Estimates, from a fitted model

As discussed, the ML-estimated ε_0 of Ba2CdGe2S7 is 7.4. As a reference point, Hf0.0625Zr0.25Ti0.25Sn0.25Ru0.1875O2 has an ML-estimated static dielectric constant of 26. IIRC the ML-estimated dielectric constant of ordered Ti0.75Zr0.25O2 is around 76. Worth remembering: Ba3Ca2Ag2P2S3 has an ML-estimated low-frequency dielectric constant of 13.5. GdZn4Fe3O10 is characterized by a room-temperature ML-estimated relative permittivity of 7.2. This thesis concerns lithium chlorate (LiClO3), which has an ML-estimated static permittivity of 2.80. The ML-estimated static dielectric constant of Cs4Na2CuSi2O8 is usually quoted as 9.4.